Properties predicted by machine learning for possibly hypothetical materials (not simulated directly):

ML-r²SCAN+rVV10 gives Gd$_{9}$Se$_{8}$F$_{11}$ (space group Imm2, No. 44) a bulk elastic modulus of 92 GPa.

ML-r²SCAN+rVV10 predicts that glassy Si$_{35.5}$Ca$_{3.9}$O$_{31.5}$N$_{29}$ (remark: a learned potential made the glass) has a density of 2.74 g/cm³.

ML-r2SCAN gives VCu$_{3}$BiP (vanadium copper bismuth phosphide) (space group Immm, No. 71) a bulk elastic modulus of 102 GPa.

ML-r²SCAN+rVV10 gives the CaF$_{2}$(110)/Os(0001) interface (remark: this method failed a lab check) a separation work of 0.57 J/m2.

ML-r²SCAN+rVV10 predicts that Rb2PbCl4 (space group Cmce) has a valence-band hole effective mass of 0.58 m_0.

ML-r²SCANh gives NaGeSiP$_{3}$ (space group Cm, No. 8) an estimated bandgap energy of 0.84 eV.

ML-r²SCAN+rVV10 predicts that monoclinic CaAgScTe3 (space group P21/m, No. 11) has an average electron effective mass of 0.49 m_0.

ML-r2SCAN predicts that Al3Ru on amorphous SiO2 (remark: a learned potential made the glass; this method failed a lab check) has an effective work function of the metal on the dielectric of 3.92 eV.